Properties predicted by machine learning for possibly hypothetical materials

With ML-r²SCANh, we obtain for K4CoIr3S8 in R-3m (remark: without LO-TO splitting) a highest Γ-point phonon frequency of 365 cm-1. Calculations on Ir2Pt4Au in C2/c with ML-r2SCAN yield a bulk modulus B0 of 266 GPa. Calculations on I_S in Cd4Te3S in Pmm2 with ML-HSE06 (remark: further charges may be stable) yield a transition level ε(0/-1) measured from the VBM of 1.6 eV. With ML-r2SCAN, we obtain for Lu on 3C-SiC(001) a specific interfacial energy of 0.7 J m⁻².